Estimated by a model fitted to DFT

ML-estimated r2SCAN+rVV10 predicts that SrO2(001) (I4/mmm) covered by SrSnO3(010) (Pnma) has a W_sep of 0.71 J/m2.
ML-estimated r2SCAN+rVV10 predicts that Bi2O2Se(112) (I4/mmm) covered by Er2O2Se(0001) (P-3m1) has a W_sep of 0.67 J/m2.
ML-estimated r2SCAN+rVV10 gives Hf2N2S(0001) (P-3m1) covered by Ti3InN(100) (Pm-3m) (remark: this method failed a lab check: work of separation) a W_sep of 3.03 J/m2.
ML-estimated r2SCAN+rVV10 predicts that ScNi2(100) (Fd-3m) covered by Nb3Al2C(100) (P4132) has a W_sep of 4.17 J/m2.
ML-estimated r2SCAN+rVV10 predicts that GaP(110) (F-43m) covered by Li2PdO2(001) (Immm) has a W_sep of 0.57 J/m2.
ML-estimated r2SCAN+rVV10 predicts that IrGe4(10-11) (P3121) covered by Zr3Al3C5(0001) (P63/mmc) has a W_sep of 2.1 J/m2.
ML-estimated r2SCAN+rVV10 predicts that MgI2(0001) (P-3m1) covered by SrMg2N2(0001) (P-3m1) has a W_sep of 0.21 J/m2.
ML-estimated r2SCAN+rVV10 gives SiO2(100) (I-42d) covered by MoO2(001) (P42/mnm) (remark: this method failed a lab check: work of separation) a W_sep of 1.56 J/m2.
ML-estimated r2SCAN+rVV10 gives AgBr(110) (Fm-3m) covered by TlBr(110) (Pm-3m) a W_sep of 0.71 J/m2.
ML-estimated r2SCAN+rVV10 predicts that Nb6C5(11-1) (C2/m) covered by Ag3Sn(100) (Pmmn) has a W_sep of 2.68 J/m2.
ML-estimated r2SCAN+rVV10 predicts that Fd-3m NdMg2(100) on Cmcm ZrGe2(010) has a W_sep of 2.65 J/m2.
ML-estimated r2SCAN+rVV10 gives Nb(110) on top of LaGaO3(010) (orthorhombic perovskite structure) (remark: this method failed a lab check: a work of adhesion's change between two substrates) a W_sep of 3.42 J/m2.
ML-estimated r2SCAN+rVV10 predicts that YH2(111) (Fm-3m) covered by PrHg(111) (Pm-3m) has a W_sep of 1.2 J/m2.
ML-estimated r2SCAN+rVV10 predicts that TiSb2(101) (I4/mcm) covered by WB(001) (I41/amd) has a W_sep of 2.45 J/m2.
ML-estimated r2SCAN+rVV10 predicts that Cd(0001) on top of CoSi2(110) (fluorite structure) (remark: this method has passed no lab check, and failed one on pairs that react) has a W_sep of 1.68 J/m2.
ML-estimated r2SCAN+rVV10 predicts that Al(001) on VB(101) (CrB structure) (remark: this method has passed no lab check, and failed one on pairs that react) has a W_sep of 3.37 J/m2.